# A fitted model's guesses for possibly hypothetical materials (not calculations)

- In6GaBi2 (Amm2), neutral Bi vacancy, Bi-rich: ML-r2SCAN+rVV10 formation energy 0.65 eV
- CdO<sub>6</sub>Zn<sub>5</sub> (C2/m), (131) slab: ML-r2SCAN meta-GGA ionization energy 5.03 eV